{"compound": "La-terminated La₂SiO₅ (010) covered by Sb (0001)", "method": "ML-r²SCAN+rVV10 with HSE06 band edges", "electron barrier [eV]": 3.1}
{"compound": "ReTcB4", "space_group": "Pmmn", "system": "(100) surface", "method": "ML-r2SCAN", "surface energy [J/m2]": 3.5}
{"compound": "La14YAl", "space_group": "P4/mmm", "method": "ML-r2SCAN", "plasma frequency [eV]": 2.7}
{"compound": "InN/Al0.375Ga0.625As0.5P0.5 on ZnSe0.9375Te0.0625(001)", "method": "ML-HSE06 + SOC", "remark": "this method failed a lab check", "electron barrier from the first layer into the second [eV]": 1.2}
{"compound": "CaCu4Ga", "space_group": "F-43m", "method": "ML-r2SCAN", "plasma frequency [eV]": 5.3}
{"compound": "monoclinic BiGa₄Se₈", "space_group": "#7", "method": "ML-r2SCAN", "predicted band gap [eV]": 1.0}
{"compound": "monoclinic Sr₂B₂O₅", "space_group": "#10", "method": "ML-r2SCAN", "shear modulus [GPa]": 29}
{"compound": "cubic V₅Co₂₄(110) surface", "space_group": "#217", "method": "an ML model of the study of adsorption in HSE06 (starting from r²SCAN's structures)", "adsorption energy of H by HSE06 [eV]": -0.9}
{"compound": "amorphous Al₂O₃/Zn₃Hf interface", "method": "ML-r2SCAN", "remark": "a learned potential made the glass", "unrelaxed work of separation [J/m²]": 1.2}
{"compound": "Mg5SeS4", "space_group": "R3m", "system": "S on Mg's site", "method": "ML-HSE06", "remark": "further charges may be stable", "transition level above valence band (0/-1) [eV]": 2.0}
{"compound": "trigonal KNa₄HfAlF₁₂", "space_group": "#163", "method": "ML-HSE06", "electronic permittivity": 1.9}
{"compound": "Sr2MgBi2", "space_group": "Pbcm", "method": "ML-HSE06", "predicted band gap [eV]": 0.8}
{"compound": "TiIr₃/4H-SiC (0001) stack", "method": "ML-r²SCAN with HSE06 band edges", "remark": "this method failed a lab check", "electron barrier [eV]": 1.6}
{"compound": "cubic MgO", "space_group": "#225", "system": "interstitial silver", "method": "an ML model of the study of a defect (r²SCAN, against HSE06's band edges)", "remark": "further charges may be stable", "defect's formation energy in mid-gap, under the growth that favours it [eV]": 8.2}
{"compound": "amorphous As89Sr11 oxynitride with 32% N", "method": "ML-HSE06", "remark": "a learned potential made the glass", "predicted gap with tail states [eV]": 3.3}
{"compound": "cubic LiRh₂Sb(211) surface", "space_group": "#225", "method": "ML-r2SCAN", "adsorption energy of CO by r2SCAN [eV]": -2.4}
{"compound": "monolayer h-BN/MoSi₂ (110)", "method": "ML-r²SCAN+rVV10 with HSE06 band edges", "remark": "this method failed a lab check", "electron barrier [eV]": 2.6}
{"compound": "orthorhombic HfNb₂ON₄", "space_group": "#36", "method": "ML-r²SCAN0", "static dielectric constant": 27}
{"compound": "orthorhombic Hg₂NbVO₆", "space_group": "#16", "method": "ML-r2SCAN", "mean linear thermal expansion at 300 K [ppm/K]": 8}
{"compound": "NaUNbO6", "space_group": "P21/c", "method": "ML-r2SCAN", "shear modulus [GPa]": 34}
{"compound": "amorphous silicon magnesium oxynitride (Mg/(Si+Mg) = 0.46, N/(N+O) = 0.49)", "method": "ML-r²SCAN with HSE06's shift", "remark": "a learned potential made the glass; this method failed a lab check", "predicted Tauc gap [eV]": 4.7}
{"compound": "triclinic ZnIn₂GeP₄(100) surface", "space_group": "#2", "method": "ML-r²SCAN+rVV10", "surface energy [J/m2]": 0.9}
{"compound": "monoclinic NaLiCdGeO₄", "space_group": "#7", "method": "ML-r2SCAN", "static dielectric constant": 7}
{"compound": "orthorhombic La₃NO₆", "space_group": "#36", "method": "ML-r2SCAN", "mean electron effective mass [m_e]": 15}
{"compound": "amorphous HfO₂/ReMg interface", "method": "ML-r2SCAN", "remark": "a learned potential made the glass; this method failed a lab check", "effective work function [eV]": 3.3}
{"compound": "Ca3PbS4", "space_group": "P21/m", "system": "(011) surface", "method": "ML-r²SCAN+rVV10", "surface energy [J/m2]": 0.6}
{"compound": "LaCu₂/Si (110) stack, with Sn segregated at the interface", "method": "ML-r2SCAN", "interface energy [J/m²]": -0.3}
{"compound": "orthorhombic Sr₂Cu₄Zn₅", "space_group": "#69", "method": "ML-r2SCAN", "predicted band gap [eV]": 0.0}
{"compound": "monoclinic LaMn₃P₂", "space_group": "#12", "method": "ML-r2SCAN", "shear modulus [GPa]": 52}
{"compound": "rhombohedral CaZn₇(O₂)₈", "space_group": "#148", "method": "ML-r2SCAN", "mean electron effective mass [m_e]": 2.7}
{"compound": "orthorhombic BaSrOTe(010) surface", "space_group": "#63", "method": "ML-r²SCAN+rVV10", "surface energy [J/m2]": 0.4}
{"compound": "ScGe", "space_group": "Immm", "method": "ML-r2SCAN", "phonon-limited resistivity at 300 K [μΩ cm]": 35}